However they are worded, all statements below give machine-learned estimates of the named method's results, not calculations or measurements. Some random noise has been added.

Evaluating the binding energy (positive if they attract) (between neutral defects) for substitutional C neighboring Mo in an interstitial position in diamond cubic silicon (Fd$\bar{3}$m, No. 227) with estimated HSE gives -0.3 eV.
For interstitial Hf next to interstitial Mo in diamond cubic Si (Fd-3m), the binding energy for neutral defects (positive if bound) at the estimated HSE level of theory is about 1.1 eV.
The estimated r²SCAN+rVV10 interfacial work of separation (both surfaces relaxed, impurity retained by the one that binds it more strongly) for Cu (111)/Ga2O3 (100) (β-gallia type) with 3.8e14 F atoms per square centimetre between film and substrate (remark: this method failed a lab check: a work of adhesion's change between two substrates) is about 0.8 J/m2.
We consider an interface between Ni2Ge and Si (110) containing Na at an interstitial site (remark: an idealized interface), for which the estimated r²SCAN segregation energy (minimum dopant energy over interface sites minus its energy within the semiconductor) is -1.4 eV.
The estimated r²SCAN data give the segregation energy (energy change on moving the dopant from inside the semiconductor to its most stable interface site) for an interstitial vanadium atom at the interface between ScNi2Ga and Ge (001) (remark: an idealized interface) as -2.4 eV.
At the estimated r²SCAN level, the interface segregation energy (referenced to the dopant inside the semiconductor, negative if the best interface site attracts it) for As on a host lattice site at an interface site in the HfSn (relaxed from COD 2310242)/Ge (001) stack (remark: an idealized interface) is about -1.9 eV.
The estimated HSE data give the association energy for neutral pair from neutral constituents (energy cost of separating the pair) for a complex of hafnium replacing silicon and an interstitial oxygen atom ($\mathrm{Hf_{Si}}$–$\mathrm{O_{i}}$) in zinc-blende Si$_{0.5}$Ge$_{0.5}$ (No. 216, atomically ordered alloy) as 1.40 eV.
Next is substitutional Se at the TiCu2Al/Si (111) interface (remark: an idealized interface), where estimated r²SCAN puts the bulk-to-interface segregation energy at -2.53 eV.
Evaluating the work of separation for Mo (110) in contact with rock salt-type ZrC (110) across an interface containing Cl at 3.2 atoms per nm² (remark: this method has passed no lab check, and failed one on pairs that react) with estimated r²SCAN+rVV10 gives 2.7 J/m2.
The estimated HSE number for the total cluster binding energy of a vacancy whose nearest neighbours include one C and two N in diamond-cubic Ge (remark: all defects neutral) is about 3.83 eV.
System: a W–N defect pair (W(i)–N(O)) in anatase titanium(IV) oxide (I41/amd); functional: estimated HSE; E_b (neutral defects, positive if bound): 3.1 eV.
The entry for N on the Si sublattice at the boundary between Si (111) and a film of TiB2 (remark: an idealized interface) records the estimated r²SCAN bulk-to-interface transfer energy (dopant energy at the best interface site minus that in the semiconductor) as about -2.82 eV.
The estimated HSE full dissociation energy (cost of separating the cluster into a vacancy and individual dopants, all neutral) for the CAl2V cluster in diamond-cubic Ge (Fd-3m) is 1.18 eV.
Entry for the B interstitial sitting between the PdSn3 film and the Si (001) surface (remark: an idealized interface): estimated r²SCAN interface segregation energy = -3.86 eV.
The estimated HSE functional places the total binding energy for a single TeB3V defect in diamond cubic Si (remark: all defects neutral) at about 5.0 eV.
Applied to N on a host lattice site in the interfacial region of Ga (α-gallium)/Si (111) (remark: an idealized interface), estimated r²SCAN gives the segregation energy (minimum dopant energy over interface sites minus its energy within the semiconductor) as -1.4 eV.
